Estimates, from a fitted model

For each compound: ML-estimated band gap [eV]; ML-estimated thermal conductivity [W/m·K]; ML-estimated formation enthalpy [eV atom⁻¹]; ML-estimated highest optical mode frequency [cm-1]; ML-estimated θ_D [K]
As2CaCoO7 (space group P-1), 3.32 2.6 -1.9 950 413
BiCsGeO4, 3.62 1.0 -1.8 840 231
As3Mn7O17Y7, 1.99 2.4 -2.8 610 383
Na2PSbSr2 (space group P-6m2), 1.42 1.6 -0.9 230 276
Cr2GeSi2Te7, 0.36 1.0 -0.27 440 216
Br4Pt (space group C2/c), 1.28 1.3 -0.35 250 126
AgGaHgSe3, 1.20 0.46 -0.41 260 173
AsSbSe5Sr2, 1.31 0.57 -1.1 250 204
BaFO, 4.23 2.2 -3.2 680 292
CuIn0.95Al0.05Se2, 1.06 3.7 -0.54 280 224
Sr3Rb2Si2Te8, 1.99 0.61 -1.1 370 147
RbNb3Se2O12, 3.46 1.6 -2.2 970 332
Bi3NbO7, 2.70 0.9 -1.8 840 293
CrHf2LiO6, 3.10 2.9 -3.2 780 485
Fe0.8Hg0.2Se, 0.72 1.9 -0.34 270 188
AgSb0.9As0.1Se2, 0.90 0.40 -0.19 200 180
O4Tb4Te3, 1.36 5.1 -2.9 480 249
NaAl0.04In0.96SnS4, 2.44 1.4 -0.8 390 200
Al0.22Ga0.78P, 2.33 30 -0.58 430 452
Ba3Nd0.6La0.4YO6, 4.45 1.0 -3.3 600 320
Ca5O10Ta2, 4.69 3.5 -3.4 780 479
Y2SeO2, 3.69 8 -3.6 440 415
Br6Cs2Se, 2.19 0.50 -1.1 220 125
GdO9ScW2, 4.13 2.7 -2.9 920 364